CsKMnCl<sub>4</sub> in P2<sub>1</sub>/m; ML-HSE06; estimated band gap 5.44 eV